Crystal & Symmetry & System & Method & Remark & Result \\
\hline
Ba$_{0.5}$Pb$_{0.5}$Hf$_{0.75}$Ti$_{0.25}$O$_{3}$/PbSn$_{0.5}$Zr$_{0.5}$O$_{3}$ heterojunction, pseudomorphic on K$_{0.5}$Ag$_{0.5}$Ta$_{0.25}$Sb$_{0.75}$O$_{3}$(001) & - & - & an ML model of a dielectric-dependent hybrid+SOC & this method failed a lab check & valence band offset (Ba$_{0.5}$Pb$_{0.5}$Hf$_{0.75}$Ti$_{0.25}$O$_{3}$ relative to PbZr$_{0.5}$Sn$_{0.5}$O$_{3}$) 0.0 eV \\
monoclinic KGaS$_{2}$(100) slab & C2/c, No. 15 & - & ML-DFT (r2SCAN) & - & VBM depth below vacuum 5.4 eV \\
monoclinic La$_{6}$P$_{5}$ & C2/m, No. 12 & - & ML-r²SCAN+rVV10 & - & ω$_{p}$ 2.4 eV \\
a-Si:H (8 at.% H, density 2.478 g/cm³) & - & - & ML-r²SCAN+rVV10 & a learned potential made the glass & formation energy E$_{f}$ 0.3 eV per atom \\
BaSrZnSe3 & Pnma & - & ML-r²SCAN+rVV10 & - & modulus of rigidity (G) 25 GPa \\
trigonal Sc$_{6}$Ti$_{2}$Al$_{3}$Os$_{9}$ & P3m1, No. 156 & - & ML-r²SCAN, quasi-harmonic to first order & - & r2SCAN-calculated average linear thermal expansivity at T = 300 K 7 ×10⁻⁶ K⁻¹ \\
monoclinic Ce$_{2}$SrZr$_{5}$N$_{10}$ & Cm, No. 8 & neutral Va$_\text{N}$, N-rich conditions & ML-DFT (r2SCAN) & - & energy of formation 1.4 eV \\
InSb(110) on AgInSe$_{2}$(110) & - & - & ML-r²SCAN+rVV10 with HSE06 band edges & - & valence band offset (InSb relative to AgInSe$_{2}$) 0.8 eV \\
monoclinic C$_{3}$H$_{13}$CaO$_{11}$P & P2$_{1}$, No. 4 & - & ML-r²SCAN+rVV10 & - & modulus of rigidity (G) 16 GPa \\
W(110) deposited on monoclinic tungsten trioxide-structured WO$_{3}$(001) & - & - & ML-r²SCAN+rVV10 & this method failed a lab check & W$_{sep}$ 1.8 J m⁻² \\
monoclinic Ta$_{7}$MnSn$_{16}$O$_{48}$ & P2$_{1}$/c, No. 14 & - & ML-hybrid DFT (HSE06) & - & estimated bandgap 1.9 eV \\
Hf6UGa2C3N2 & R-3m & (01-18) surface & ML-DFT (r2SCAN) & - & WF 3.2 eV \\
NiAl(110) on PbF2(110) (fluorite structure) & - & - & ML-r²SCAN+rVV10 with HSE06 band edges & - & Schottky barrier Φ$_{n}$ 2.1 eV \\
trigonal Ba$_{2}$Sr$_{3}$Mg$_{3}$As$_{3}$Pd$_{8}$ & P31m, No. 157 & - & ML-DFT (r2SCAN) & - & ω$_{p}$ 3.0 eV \\
triclinic Sr$_{4}$Fe$_{3}$InO$_{4}$(YO$_{3}$)$_{4}$ & P-1, No. 2 & - & ML-r²SCAN+U+rVV10 & - & ΔH$_{f}$ -3.0 eV per atom \\
LaBMoO6 & Cc & - & ML-r²SCAN+U & - & average electron effective mass 6 m_0 \\
Fm-3m SrS(100) on R-3m RbDyO2(0001) & - & - & ML-r²SCAN+rVV10 with HSE06 band edges & 4f levels left out & valence band offset (SrS relative to RbDyO$_{2}$) -2.7 eV \\
rhombohedral Ca$_{3}$V$_{2}$Fe$_{12}$B$_{6}$O$_{35}$ & R32, No. 155 & 300 K & ML-r²SCAN+U & - & κ$_{lat}$ without phonon-isotope scattering 2.6 W/(m K) \\
hexagonal RhNb$_{3}$Se$_{6}$(0001) slab & P6$_{3}$22, No. 182 & - & ML-DFT (r2SCAN) & - & surface energy γ 0.6 J m⁻² \\
I4/mmm XeF2(101) on I-42m Ag2CdGeSe4(001) & - & - & ML-r²SCAN+rVV10 & this method failed a lab check & W$_{sep}$ 0.4 J m⁻² \\
triclinic Y$_{12}$Sn$_{5}$S$_{28}$ & P1, No. 1 & - & ML-r²SCAN+rVV10 & - & estimated bandgap 1.7 eV \\
trigonal BaTiTeO$_{6}$ & P312, No. 149 & - & ML-DFT (r2SCAN) & - & ΔH$_{f}$ -2.5 eV per atom \\
InSiSe3 & P-31m & N on Se's site & ML-r²SCAN+rVV10 with HSE06 band edges & further charges may be stable & (0/-) charge transition level above the VBM 0.6 eV \\
monoclinic RbKZnSn & P2$_{1}$/m, No. 11 & Va$_\text{Zn}$ migration, ion charge: 2, path: the easiest & ML-r²SCAN on a learned potential's paths & - & diffusion energy barrier 0.8 eV \\
triclinic Ag$_{23}$Hg(CO$_{4}$)(AsO$_{4}$)$_{7}$ & P1, No. 1 & - & ML-hybrid DFT (HSE06) & - & estimated bandgap 1.3 eV \\
Li4Ag2Te2Se & Cmmm & - & ML-r²SCAN+D4 & - & ΔH$_{f}$ -0.9 eV per atom \\
amorphous Zr58Te42 oxynitride with 50% N & - & - & ML-r²SCAN+rVV10 & a learned potential made the glass & Young's modulus (Y) 94 GPa \\
tetragonal Ta$_{2}$MoC$_{2}$ & P4mm, No. 99 & - & ML-DFT (r2SCAN) & - & bulk elastic modulus 300 GPa \\
amorphous aluminum silicon oxide (Al$_{0.58}$Si$_{0.42}$O$_{1.71}$) & - & - & ML-DFT (r2SCAN) & a learned potential made the glass & estimated band gap (tail states included) 4.5 eV \\
hexagonal Au$_{2}$TlSb(11-23) slab & P-6m2, No. 187 & - & ML-RPBE & - & ΔE_H (RPBE) 0.3 eV \\
amorphous silicon boron barium oxide (Si$_{0.72}$B$_{0.15}$Ba$_{0.13}$O$_{1.795}$) & - & - & ML-r²SCAN+rVV10 & a learned potential made the glass & formation energy E$_{f}$ -3.0 eV per atom \\
orthorhombic Cr$_{4}$Ni$_{8}$Mo$_{3}$Ru$_{3}$ & Fmm2, No. 42 & - & ML-DFT (r2SCAN) & - & bulk elastic modulus 221 GPa \\